Surrogate-model predictions

compound & functional & remark & result \\
\hline
film of TaAs(001) (I41md) on BiF3(010) (Pnma) & ML-r2SCAN+rVV10 & this method failed a lab check: work of separation & work per unit area to separate the interface into two free surfaces 2.5 J/m2 \\
R-3m RbHoS2(0001) on R-3m NiCl2(0001) & ML-r2SCAN+rVV10 & - & work per unit area to separate the interface into two free surfaces 0.2 J/m2 \\
Ga(010)/PtSi(011) & ML-r2SCAN+rVV10 & this method has passed no lab check, and failed one on pairs that react & reversible work per unit area to separate the interface into two free surfaces 2.1 J/m2 \\
Hf(0001)/Nb-terminated NbB2(0001) & ML-r2SCAN+rVV10 & this method has passed no lab check, and failed one on pairs that react & reversible work per unit area to separate the interface into two free surfaces 4.7 J/m2 \\
P6/mmm LaCu2(10-11) on R-3m Ge4As2Te7(0001) & ML-r2SCAN+rVV10 & this method failed a lab check: work of separation & work per unit area to separate the interface into two free surfaces 1.3 J/m2 \\
film of Nb5Te4(100) (I4/m) on Bi3Se4(0001) (R-3m) & ML-r2SCAN+rVV10 & - & work per unit area to separate the interface into two free surfaces 0.5 J/m2 \\
film of Cu2ZnGeS4(001) (I-42m) on SiSe2(010) (Ibam) & ML-r2SCAN+rVV10 & - & work per unit area to separate the interface into two free surfaces 0.2 J/m2 \\
film of YSi2(001) (I41/amd) on MnPt(101) (P4/mmm) & ML-r2SCAN+rVV10 & - & work per unit area to separate the interface into two free surfaces 3 J/m2 \\
film of TaAs(101) (I41md) on Bi(01-12) (R-3m) & ML-r2SCAN+rVV10 & - & work per unit area to separate the interface into two free surfaces 1.6 J/m2 \\
Fm-3m NaBr(110) on I-42d CuGaS2(101) & ML-r2SCAN+rVV10 & - & work per unit area to separate the interface into two free surfaces 0.5 J/m2 \\
Pnma PtSi(101) on Cmcm YSi(001) & ML-r2SCAN+rVV10 & - & work per unit area to separate the interface into two free surfaces 2.2 J/m2 \\
film of LuIr2(111) (Fd-3m) on CaI2(0001) (P-3m1) & ML-r2SCAN+rVV10 & this method failed a lab check: work of separation & work per unit area to separate the interface into two free surfaces 0.5 J/m2 \\
film of LaCu2(10-11) (P6/mmm) on BAsO4(100) (I-4) & ML-r2SCAN+rVV10 & this method failed a lab check: work of separation & work per unit area to separate the interface into two free surfaces 1.9 J/m2 \\
film of LaRh2(111) (Fd-3m) on TiAl3(101) (I4/mmm) & ML-r2SCAN+rVV10 & - & work per unit area to separate the interface into two free surfaces 3.2 J/m2 \\
film of NbRh3(100) (Pm-3m) on TiRe(111) (Pm-3m) & ML-r2SCAN+rVV10 & - & work per unit area to separate the interface into two free surfaces 5.1 J/m2 \\
film of YIr2(111) (Fd-3m) on Ge(111) (Fd-3m) & ML-r2SCAN+rVV10 & this method failed a lab check: work of separation & work per unit area to separate the interface into two free surfaces 2.9 J/m2 \\
film of MnPt(101) (P4/mmm) on YGe3(010) (Cmcm) & ML-r2SCAN+rVV10 & - & work per unit area to separate the interface into two free surfaces 3 J/m2 \\
film of CoPt(001) (P4/mmm) on YH2(110) (Fm-3m) & ML-r2SCAN+rVV10 & - & work per unit area to separate the interface into two free surfaces 2.8 J/m2 \\
film of Y5Ge3(0001) (P63/mcm) on Ti3SiC2(0001) (P63/mmc) & ML-r2SCAN+rVV10 & - & work per unit area to separate the interface into two free surfaces 3.3 J/m2 \\
film of CaS(100) (Fm-3m) on CaF2(111) (Fm-3m) & ML-r2SCAN+rVV10 & - & work per unit area to separate the interface into two free surfaces 0.4 J/m2 \\
P4/mcc NbTe4(110) on P21/m ZrTe3(10-1) & ML-r2SCAN+rVV10 & - & work per unit area to separate the interface into two free surfaces 0.3 J/m2 \\
film of BaPd(111) (Cmcm) on HfSi(110) (Pnma) & ML-r2SCAN+rVV10 & - & work per unit area to separate the interface into two free surfaces 1.9 J/m2 \\
P-6m2 NbN(10-11) on Pmmn Ag3Sn(100) & ML-r2SCAN+rVV10 & - & work per unit area to separate the interface into two free surfaces 2.7 J/m2 \\
film of Cu2CdSiSe4(010) (Pmn21) on Cu2HgSiSe4(010) (Pmn21) & ML-r2SCAN+rVV10 & - & work per unit area to separate the interface into two free surfaces 0.5 J/m2 \\